Estimates, from a fitted model

For each compound: ML-estimated static permittivity; ML-estimated bulk modulus K [GPa]; ML-estimated bandgap [electronvolts]
ZrTb2NiO6 is 21.0 170 3.16
Be$_{1.97}$Cd$_{0.03}$Nd$_2$S$_5$ is 18.4 79 2.74
Hf3Ge2(PbO3)5 (R3m) is 82 110 3.56
Sr$_{0.06}$Ba$_{0.94}$ZrO$_3$ is 52 150 4.90
LiPC is 5.6 14 3.11
SrIr0.3Pt0.7O3 is 14.0 150 0.63
BeAlGeO$_4$(ONa) is 7.2 120 6.04
CaZr$_{0.998}$Cr$_{0.002}$O$_3$ is 33.9 160 5.51
Cd$_{0.93}$Zn$_{0.07}$As$_2$ is 17.0 46 0.99
Ba$_2$Ca$_4$TlAs$_5$ is 19.3 42 0.97
Si0.4Al0.6 (P63/mmc) is 23.4 77 0.89
fluorine is 2.82 4.0 6.13
LiNbFeO4 is 17.3 120 1.84
RbAlP$_4$O$_{12}$ is 5.1 38 7.72
HgBrHO4 is 10.0 30 3.88
CaSnF$_6$ is 4.47 11 7.44
Ba$_4$FeB$_3$O$_{10}$ (Cm) is 11.5 80 2.51
NaAlP$_4$O$_{12}$ is 5.2 43 7.67
ErZrTaO6 is 24.4 170 4.49
PbTi$_{0.81}$Hf$_{0.19}$O$_3$ is 129 77 3.78
Hf$_{0.1}$Ge$_{0.9}$PbO$_3$ (P4mm) is 45.7 73 3.68
Sr$_{0.85}$Ge$_{0.15}$S is 12.0 54 3.08
BaPr2ZnO5 is 23.8 120 4.42
SrFe$_2$TeO$_6$ is 17.2 90 2.27